Read every value below as a machine-learned estimate of what the stated method would give, not as a calculation or measurement. Some random noise has been added.

In this work, the pair dissociation energy (energy needed to split the neutral pair into isolated neutral defects) for a defect pair in 1L MoSe2 with a single Cr adatom next to the Ag-on-Mo substitution at the surrogate HSE06 level is 2.8 eV.
The predicted association energy (positive = bound) for neutral pair from neutral constituents for the Pd$_{\mathrm{Hf}}$–C$_{\mathrm{O}}$ complex in ferroelectric orthorhombic hafnia, using surrogate HSE06, is 2.00 eV.
Next is a zirconium–silver defect pair (Zr_{In}–Ag_{i}) in bixbyite In2O3 (No. 206), where surrogate HSE06 puts the E_b for neutral defects (positive if bound) at about -0.4 eV.
Here the binding energy E$_b$ (neutral pair from neutral constituents, positive means attraction) for Bi on O's site next to H on O's site in rutile SnO2 (P42/mnm) is given by surrogate HSE06 as -0.2 eV.
This section concerns boron-site lanthanum neighboring chromium at an interstitial site (La_B–Cr_i) in h-boron nitride (P63/mmc), whose E_bind (positive means attraction) for neutral defects in surrogate HSE06 is 1.5 eV.
For reference, the surrogate HSE06 binding energy Eb for neutral defects (energy cost of separating the pair) for a native Al interstitial complexed with a native Al interstitial (Al_{i}–Al_{i}) in rhombohedral perovskite lanthanum aluminate is about -0.2 eV.
Our surrogate HSE06 estimate of the pair binding energy (isolated defects minus complex) for neutral pair from neutral constituents for a Sr–Ta defect pair (SrGe–TaGe) in α-quartz germanium dioxide (No. 152) is 4.3 eV.
Q: What is the surrogate HSE06 binding energy (positive if they attract) (between neutral defects) for C on Ca's site next to interstitial Li in CaF2 (Fm-3m)? A: 2.6 eV.
Entry for the Sr$_{\mathrm{Hf}}$-Sc$_{\mathrm{Hf}}$ complex in ferroelectric orthorhombic HfO$_2$: surrogate HSE06 binding energy (neutral pair from neutral constituents, energy cost of separating the pair) = 0.03 eV.
With exchange and correlation described by surrogate HSE06, the binding energy of the complex for neutral pair from neutral constituents (positive = bound) for Sr on Ti's site next to interstitial Pd in rutile TiO2 (P42/mnm) is about 4.0 eV.
The surrogate HSE06 value of the binding energy (drop in energy from two distant neutral defects to one neutral pair) for one Ba atom in place of a host W atom and an adsorbed Ni atom in adjacent positions in the 1L WSe2 lattice is 2.3 eV.
Within the surrogate HSE06 approximation, the binding energy (positive if they attract) (between neutral defects) for a Liᵢ-C(O) pair in anatase O₂Ti takes the value 3.0 eV.
Modelling N(i)-Se(O) in rutile GeO2 (P42/mnm) with surrogate HSE06, one finds that the binding energy (positive if they attract) (between neutral defects) is 1.54 eV.
